Machine-learning estimates

Pna21 ZnCl2(110) on R-3 CaPdF6(01-12) by ML-r2SCAN+rVV10 with HSE06 band edges → valence band lineup (ZnCl2 measured from CaPdF6) 1.57 eV
Rb2HgO2(001)/digallium pentatelluride (121), fit 2 by ML-r2SCAN+rVV10 with HSE06 band edges → valence band lineup (Rb2HgO2 measured from Ga2Te5) 0.60 eV
hexagonal boron nitride (0001)/scandium niobate (010) by ML-r2SCAN+rVV10 with HSE06 band edges → valence band lineup (BN measured from ScNbO4) 1.32 eV
zinc gallate (110)/magnesium fluoride (110) by ML-r2SCAN+rVV10 with HSE06 band edges → valence band lineup (ZnGa2O4 measured from MgF2) 2.79 eV
F-43m AlP(110) on Fm-3m RbBr(100) by ML-r2SCAN+rVV10 with HSE06 band edges → valence band lineup (AlP measured from RbBr) 1.60 eV
F-43m BP(111)B on P-3m1 HfS2(0001) by ML-r2SCAN+rVV10 with HSE06 band edges → valence band lineup (BP measured from HfS2) 0.93 eV
P63mc CdS(10-10) on Pn-3m Cu2O(111) by ML-r2SCAN+rVV10 with HSE06 band edges → valence band lineup (CdS measured from Cu2O) -0.93 eV
rubidium sulfide (110)/magnesium fluoride (110) by ML-r2SCAN+rVV10 with HSE06 band edges → valence band lineup (Rb2S measured from MgF2) 5.42 eV